ML-r2SCAN predicts that crystalline NbTi on amorphous ZrO2 (remark: a learned potential made the glass; this method failed a lab check) has an effective metal work function of 3.64 eV. ML-r²SCAN+rVV10 predicts that monoclinic Ni5RhSe12 in #12 has a ΔH_f of -0.35 eV per atom. ML-r²SCAN+rVV10 predicts that orthorhombic LiGaPo2 in #18 has an electron band mass of 0.167 m₀. an ML model of a dielectric-dependent hybrid + SOC gives a PbHfO3/KNbO3 heterostructure on a (001) NdScO3 substrate (remark: this method failed a lab check) a CBO (KNbO3 relative to PbHfO3) of -1.15 eV. an ML model of a dielectric-dependent hybrid + SOC predicts that a β-Al0.5Ga1.5O3/β-In0.5Ga1.5O3 heterostructure on a (−201) β-Al1.25In0.5Ga0.25O3 substrate (remark: this method failed a lab check) has a CBO (β-In0.5Ga1.5O3 relative to β-Al0.5Ga1.5O3) of -0.45 eV. ML-r²SCAN+U gives monoclinic BaU2NiS2O11 in #4 (300 K) a lattice thermal conductivity κ_l in the absence of isotopic disorder of 1.28 W m-1 K-1. ML-HSE06 gives monoclinic Ge20H14I2Zr2 in #14 a predicted band gap of 1.46 eV. ML-r²SCAN with HSE06 band edges predicts that a film of YGe on 4H-SiC(0001) (remark: this method failed a lab check) has an electron injection barrier of 1.15 eV. ML-r2SCAN predicts that trigonal Hf6Cd4C2N3 in #156 has a ΔH_f of -1.06 eV per atom. ML-r²SCAN+rVV10 gives a-Ge-Pb-La-O (cation ratio Ge:Pb:La = 60:27:13) (remark: a learned potential made the glass) a formation energy per atom of -1.96 eV per atom. ML-r²SCAN+rVV10 predicts that tetragonal Rb4NaAl8Ag3Te16 in #124 has an electron band mass of 0.40 m₀. ML-r²SCAN+rVV10 predicts that tetragonal Nb5Ga2As(111) in #140 has a work function of 4.10 eV. an ML model of the study of a defect (r²SCAN, against HSE06's band edges, with one trapped carrier's self-interaction removed) gives interstitial Pd in triclinic HfZr3O8 in #2 (remark: further charges may be stable) a defect formation energy for a midgap Fermi level, minimized over the allowed atomic chemical potentials of 3.74 eV. ML-r²SCAN+rVV10 gives orthorhombic TcCl4 in #61 a hole effective mass of 14.0 m₀. ML-HSE06 + SOC gives an In0.4375Al0.5625As0.25P0.75/Al0.3125Ga0.6875As heterostructure on a (110) GaAs substrate (remark: this method failed a lab check) a CBO (Al0.3125Ga0.6875As relative to In0.4375Al0.5625As0.25P0.75) of 0.15 eV. ML-r²SCAN+rVV10 predicts that Sn(110) [I41/amd] grown on Pb2O3(10-1) [P21/c] (remark: this method failed a lab check) has an interfacial work of separation of 1.76 J/m^2. ML-r2SCAN predicts that tetragonal Sr2Ni7ZnP3 in #119 has a modulus of rigidity of 50 GPa. ML-r²SCAN+rVV10 predicts that amorphous Hf/Si-doped Al2O3 (19 cation % Hf and 4 cation % Si) (remark: a learned potential made the glass) has a modulus of elasticity in tension of 154 GPa. ML-r²SCAN+rVV10 predicts that amorphous Al/Sc-doped SiO2 (14 cation % Al and 9 cation % Sc) (remark: a learned potential made the glass) has a volumetric mass density of 2.40 g/cm3. ML-r2SCAN gives orthorhombic BeB2O4 in #36 a modulus of rigidity of 172 GPa. ML-HSE06 gives orthorhombic CsKH16N6(110) in #20 (from the bulk band edges) an IP of 4.69 eV. ML-r²SCAN with HSE06 band edges predicts that Te on the O site in trigonal Sr4Hf2Zr3Te3O23 in #149 (remark: further charges may be stable) has a charge-state transition level (1-/0) referenced to the VBM of 3.88 eV. ML-r2SCAN predicts that monoclinic CoPtAu2Si2 in #10 has a bulk elastic modulus of 159 GPa. ML-r²SCAN+rVV10 with HSE06 band edges predicts that a BaO2(001) [I4/mmm]/BiVO4(110) [C2/c] junction has a VBO (BaO2 relative to BiVO4) of 0.74 eV.